Surrogate-model predictions

compound; functional; remark; work of separation [J/m²]
P6/mmm YSi2(10-11) on P63/mmc Hf(10-11); ML-r²SCAN+rVV10; -; 3.12
tetragonal AlInP2(100) [zincblende (110)] with a B2 ErMg(110) overlayer; ML-r²SCAN+rVV10; this method failed a lab check: work of separation; 2.13
Pm-3m Pd3Sn(110) on R32 Ni3Se2(10-11); ML-r²SCAN+rVV10; -; 1.94
body-centered tetragonal In(110) with a hexagonal VB2(10-12) overlayer; ML-r²SCAN+rVV10; -; 2.49
α-GaGeTe(0001) with an orthorhombic SiS2(100) overlayer; ML-r²SCAN+rVV10; -; 0.15
cubic CoAl(110) with an orthorhombic Nb2B3(111) overlayer; ML-r²SCAN+rVV10; -; 3.85
hexagonal K3P(10-10) with a cubic PrB6(111) overlayer; ML-r²SCAN+rVV10; this method failed a lab check: work of separation; 0.72
fcc Pd(111) with a tetragonal NbP(001) overlayer; ML-r²SCAN+rVV10; -; 5.08
cubic Li2S(111) with an orthorhombic Pd3Te2(021) overlayer; ML-r²SCAN+rVV10; this method failed a lab check: work of separation; 0.65
kesterite Cu2ZnGeTe4(100) with a cubic Ge(100) overlayer; ML-r²SCAN+rVV10; -; 1.09
cubic La2O3(110) with an orthorhombic Pd2B(010) overlayer; ML-r²SCAN+rVV10; this method failed a lab check: work of separation; 1.25
Pnma Cr3C(010) on F-43m GaAs(110); ML-r²SCAN+rVV10; this method failed a lab check: work of separation; 3.17
rhombohedral Ti5Al2C3(0001) with a bct Pa(110) overlayer; ML-r²SCAN+rVV10; -; 3.54
Cmcm ScGe(010) on P43212 Cu2S(100); ML-r²SCAN+rVV10; this method failed a lab check: work of separation; 1.54
Cu3Au(111) on TiO2(101) (anatase structure); ML-r²SCAN+rVV10; this method failed a lab check: a work of adhesion's change between two substrates; 0.72
monoclinic SrAl4O7(001) with a rhombohedral RbSmSe2(10-14) overlayer; ML-r²SCAN+rVV10; -; 0.87
CrB-type NiB(110) with an α-V3S(101) overlayer; ML-r²SCAN+rVV10; -; 4.18
trigonal Ti3O(0001) with a CsCl-type HoHg(111) overlayer; ML-r²SCAN+rVV10; -; 3.16
Fe(110)/rhombohedral MoB2-structured MoB2(10−14) interface; ML-r²SCAN+rVV10; this method has passed no lab check, and failed one on pairs that react; 4.49
Fm-3m GdSb(100) on Pm-3m YZn(100); ML-r²SCAN+rVV10; -; 2.22
P63/mmc Zr2InN(0001) on P-3m1 MgBe2N2(0001); ML-r²SCAN+rVV10; this method failed a lab check: work of separation; 1.38
hcp Tl(10-11) with a cubic LaMg2(111) overlayer; ML-r²SCAN+rVV10; -; 1.68
orthorhombic ScSi(111) with a hexagonal Ti(10-11) overlayer; ML-r²SCAN+rVV10; -; 3.21
hexagonal YCu5(11-21) with a fcc Pd(111) overlayer; ML-r²SCAN+rVV10; -; 4.06